Machine-learning estimates for real and hypothetical materials:

compound; symmetry; system; theory; remark; result
HfPtGe; Pnma; neutral Pt vacancy, Pt-rich; ML-r2SCAN; -; defect formation energy 2.2 eV
CsCuO2(010) surface; No. 47; -; ML-r2SCAN+U; -; surface energy 0.2 J/m2
Mo2Tc; P42/mmc; (103) surface; ML-r2SCAN+rVV10; -; surface energy 3.4 J/m2
K8Al2O7; No. 205; -; ML-r2SCAN, quasi-harmonic to first order; -; mean linear thermal expansion at 300 K by r2SCAN 20 10⁻⁶/K
YZn (100) [Pm-3m] contact on Sb2Se3 (100) [Pnma]; -; -; ML-r2SCAN+rVV10 with HSE06 band edges; this method failed a lab check; electron barrier 0.4 eV
LaS/Si (001) metal-semiconductor junction; -; -; ML-r2SCAN; -; interface energy 0.9 J/m²
InxAl1−xAs (x = 0.4375)/MgSe1−xTex (x = 0.125) heterojunction (substrate: Zn0.25Cd0.75Se(001)); -; -; ML-HSE06 + spin-orbit coupling; this method failed a lab check; electron barrier from the first layer into the second 0.4 eV
Y3RhTe; No. 11; neutral Te vacancy defect, Te-rich; ML-r2SCAN; -; defect formation energy 4.1 eV
Sr2As2O7(110) surface; No. 12; -; ML-r2SCAN; -; ionization energy 6.1 eV
Fe3V on a SiO2 substrate; -; -; ML-r2SCAN; "a learned potential made the glass; this method failed a lab check"; effective work function 4.1 eV
Ga2S3; No. 60; -; ML-r2SCAN; -; electronic permittivity 5.5
LuSbO4(100) surface; No. 141; from the bulk band edges; ML-r2SCAN; -; ionization energy 8.1 eV
Fe (110) on top of Li2O (110); -; -; ML-r2SCAN+rVV10 with HSE06 band edges; -; electron barrier 3.1 eV
CaErO(BO3); No. 62; Vac_Ca migration, ion charge: 2, path: the easiest; ML-HSE06 on a learned potential's paths; -; migration barrier 1.5 eV
ZrSi3 on a HfO2 substrate, with 4.5 interfacial O atoms per nm²; -; -; ML-r2SCAN; a learned potential made the glass; unrelaxed work of separation 3.1 J/m²
Si0.76La0.12Sc0.12O1.88 glass; -; -; an ML model of a learned potential; -; density 2.8 g/cm³
Ag2SnTeO6; No. 12; -; ML-r2SCANh; -; predicted band gap 1.5 eV
Sr2YTaO6; No. 14; Sr-on-Y antisite defect, at the chemical potential limit most favorable to the defect; ML-r2SCAN with HSE06 band edges; further charges may be stable; formation energy with Fermi level in mid gap 0.0 eV
Zn3Al2Se6(01-12) surface; No. 146; -; ML-r2SCAN; -; surface energy 0.5 J/m2
Cu2GeSe3; No. 36; Ge vacancy defect; ML-HSE06; further charges may be stable; transition level above valence band (0/-1) 0.2 eV
YZrTa4C4; No. 166; -; ML-r2SCAN; -; bulk modulus 222 GPa
IrPt on a HfSiO4 substrate, with 2 interfacial O atoms per nm²; -; -; ML-r2SCAN; a learned potential made the glass; unrelaxed work of separation 1.0 J/m²
YB12/AlGaSb2 (110) metal-semiconductor junction; -; -; ML-r2SCAN; -; interface energy 1.4 J/m²
Sr2CrAsO6; No. 225; -; ML-HSE06, on the structure from r2SCAN+U; -; electronic permittivity 4.3
V3Rh on ZnO(10-10); -; -; ML-r2SCAN with HSE06 band edges; this method failed a lab check; electron barrier -0.2 eV
PrInO3; P63cm; -; ML-r2SCAN; -; mean electron mass 0.4 m_e
amorphous Sb48As14B5Se33; -; -; ML-r2SCAN+rVV10; a learned potential made the glass; formation energy 0.0 eV/atom
Al4BiSb3(21-31) surface; No. 160; -; an ML model of the study of adsorption in HSE06 (starting from r2SCAN's structures); -; adsorption energy of COOH by HSE06 -0.8 eV
C13H15N3O2; No. 11; Al incorporated on the C sublattice; ML-HSE06; further charges may be stable; transition level above valence band (0/-1) 2.4 eV
BaZrO3 (100) [Pm-3m]/CaS (100) [Fm-3m] junction; -; -; ML-r2SCAN+rVV10; this method failed a lab check; work of separation 1.4 J/m²
Ca3BiN; Pm-3m; Mn on Ca's site, in the growth that favours it most; ML-r2SCAN with HSE06 band edges; further charges may be stable; formation energy with Fermi level in mid gap 0.9 eV
LaGe/AlGaN2 (0001) metal-semiconductor junction; -; -; ML-r2SCAN; -; interface energy 1.0 J/m²